Output of a DFT surrogate for known or invented materials (not calculations).

ML-r²SCAN gives amorphous Zn64Se26Al10 oxide (remark: a learned potential made the glass) a total dielectric constant (electronic + ionic) of 11.3.

ML-r²SCAN predicts that a-Ge–P–Te–Se (48 at.% Ge, 10 at.% P, 33 at.% Te and 9 at.% Se) (remark: a learned potential made the glass) has a total dielectric constant (electronic + ionic) of 28.8.

ML-r²SCAN gives amorphous Al48Hf27Nb13Si12 oxide (remark: a learned potential made the glass) a total dielectric constant (electronic + ionic) of 12.0.

ML-r²SCAN predicts that amorphous Nb60Zr21Ba19 oxide (remark: a learned potential made the glass) has a total dielectric constant (electronic + ionic) of 20.2.

ML-r²SCAN gives amorphous Cu82Zr18 oxide (remark: a learned potential made the glass) a total dielectric constant (electronic + ionic) of 16.1.

ML-r²SCAN predicts that a-TaSiAlOx (Ta:Si:Al = 49:44:7) (remark: a learned potential made the glass) has a total dielectric constant (electronic + ionic) of 8.8.

ML-r²SCAN predicts that amorphous Y79Mo16Sr5 oxide (remark: a learned potential made the glass) has a total dielectric constant (electronic + ionic) of 18.7.

ML-r²SCAN gives a-Pb–Te–Se (44 at.% Pb, 23 at.% Te and 33 at.% Se) (remark: a learned potential made the glass) a total dielectric constant (electronic + ionic) of 31.9.

ML-r²SCAN gives a-Sr-Te-O-N (cation ratio Sr:Te = 60:40, N/(N+O) = 0.38) (remark: a learned potential made the glass) a total dielectric constant (electronic + ionic) of 14.0.

ML-r²SCAN predicts that amorphous Si81Sr11La8 oxide (remark: a learned potential made the glass) has a total dielectric constant (electronic + ionic) of 6.25.

ML-r²SCAN predicts that a-Ge–As–Se (24 at.% Ge, 37 at.% As and 39 at.% Se) (remark: a learned potential made the glass) has a total dielectric constant (electronic + ionic) of 12.6.

ML-r²SCAN gives amorphous Nb38Zr23Al21Ti18 oxide (remark: a learned potential made the glass) a total dielectric constant (electronic + ionic) of 20.6.

ML-r²SCAN gives a-BZnOx (B:Zn = 75:25) (remark: a learned potential made the glass) a total dielectric constant (electronic + ionic) of 5.75.

ML-r²SCAN gives a-Bi–Ge–As–Se (38 at.% Bi, 26 at.% Ge, 17 at.% As and 19 at.% Se) (remark: a learned potential made the glass) a total dielectric constant (electronic + ionic) of 29.1.

ML-r²SCAN gives amorphous zinc lead oxide (Pb/(Zn+Pb) = 0.34) (remark: a learned potential made the glass) a total dielectric constant (electronic + ionic) of 16.2.

ML-r²SCAN predicts that a-TaWTiOx (Ta:W:Ti = 72:21:7) (remark: a learned potential made the glass) has a total dielectric constant (electronic + ionic) of 17.9.

ML-r²SCAN gives a-TiNbZnOx (Ti:Nb:Zn = 65:27:8) (remark: a learned potential made the glass) a total dielectric constant (electronic + ionic) of 28.9.

ML-r²SCAN predicts that a-SiAlYOx (Si:Al:Y = 75:20:5) (remark: a learned potential made the glass) has a total dielectric constant (electronic + ionic) of 4.82.

ML-r²SCAN gives amorphous aluminum lutetium oxide (Al₀.₇₇Lu₀.₂₃O₁.₅) (remark: a learned potential made the glass) a total dielectric constant (electronic + ionic) of 9.9.

ML-r²SCAN gives a-Si-Ge-Mg-O-N (cation ratio Si:Ge:Mg = 68:17:15, N/(N+O) = 0.13) (remark: a learned potential made the glass) a total dielectric constant (electronic + ionic) of 5.77.

ML-r²SCAN predicts that amorphous Co86Ir9Hf5 oxide (remark: a learned potential made the glass) has a total dielectric constant (electronic + ionic) of 14.3.

ML-r²SCAN predicts that a-SnSrOx (Sn:Sr = 74:26) (remark: a learned potential made the glass) has a total dielectric constant (electronic + ionic) of 13.8.

ML-r²SCAN gives amorphous Si54P29Cu9Nb8 oxide (remark: a learned potential made the glass) a total dielectric constant (electronic + ionic) of 5.23.

ML-r²SCAN gives amorphous Fe39Al32Co29 oxide (remark: a learned potential made the glass) a total dielectric constant (electronic + ionic) of 12.1.

ML-r²SCAN gives amorphous As29S61Se10 (remark: a learned potential made the glass) a total dielectric constant (electronic + ionic) of 7.9.

ML-r²SCAN gives a-ZrAlBaYOx (Zr:Al:Ba:Y = 81:10:5:4) (remark: a learned potential made the glass) a total dielectric constant (electronic + ionic) of 21.4.

ML-r²SCAN predicts that amorphous Al72Hf18C10 oxide (remark: a learned potential made the glass) has a total dielectric constant (electronic + ionic) of 10.1.

ML-r²SCAN gives a-TiLaOx (Ti:La = 89:11) (remark: a learned potential made the glass) a total dielectric constant (electronic + ionic) of 31.7.

ML-r²SCAN gives a-LaYTaOx (La:Y:Ta = 48:40:12) (remark: a learned potential made the glass) a total dielectric constant (electronic + ionic) of 22.8.

ML-r²SCAN gives Zr–C amorphous alloy (74 at.% Zr and 26 at.% C, mass density 2.067 g cm⁻³) (remark: a learned potential made the glass) a total dielectric constant (electronic + ionic) of 17.3.

ML-r²SCAN gives amorphous Nb54La18W17Bi11 oxide (remark: a learned potential made the glass) a total dielectric constant (electronic + ionic) of 19.5.

ML-r²SCAN predicts that a-Ge–Sb–Te–S (27 at.% Ge, 19 at.% Sb, 7 at.% Te and 47 at.% S) (remark: a learned potential made the glass) has a total dielectric constant (electronic + ionic) of 17.8.